These notes report only estimates from a machine-learned model of what the named methods would give, not calculations or measurements. Some random noise has been added.

Checked the ML-predicted HSE06 defect-pair binding energy for substitutional P on the O site immediately neighbouring Hf on the Ti sublattice in rutile TiO2 (remark: all defects neutral) and got -0.7 eV.
The ML-predicted HSE06 number for the association energy (energy released on pairing, with all species neutral) of a single Hf interstitial adjacent to the Ag_i defect in MoS2 (P63/mmc) is 0.6 eV.
For the Sn monovacancy next to the Sc_Sn substitutional defect in SnO2 (P42/mnm), the binding energy (separated minus paired, all defects neutral) expected from ML-predicted HSE06 is -0.5 eV.
ML-predicted HSE06 | the 1NN complex of one Ni atom adsorbed on the sheet with one Na atom in place of a host W atom in monolayer WSe2 | association energy (energy released on pairing, with all species neutral) | about 2.33 eV
For the In-on-Be substitution paired with Ca substituting for Be at nearest-neighbour distance in BeO (P63mc) (remark: all defects neutral), we find the ML-predicted HSE06 defect-defect binding energy to be 0.5 eV.
We report the ML-predicted HSE06 neutral binding energy (referenced to the two isolated neutral defects, positive if pairing is favoured) for the nearest-neighbour configuration of Fe at a site normally held by Zn and the Sb-on-Te substitution in zinc-blende ZnTe as about 1.9 eV.
ML-predicted HSE06 pair binding energy for Ti occupying one W site adjacent to a single Sb atom replacing W in bulk 2H-WS2 (remark: all defects neutral): about 0.8 eV.
